# Machine-learning estimates for real and hypothetical materials

tetragonal Cs2MgGeTe4 (I-42m); ML-HSE06; estimated energy band gap: 1.58 eV
Sc8SiTe4Se3 (R-3m); ML-HSE06; estimated energy band gap: 0.00 eV
hexagonal Ga4SiC4 (P6_3mc); ML-HSE06; estimated energy band gap: 1.62 eV
monoclinic N10H11IO3 (Cc); ML-HSE06; estimated energy band gap: 4.28 eV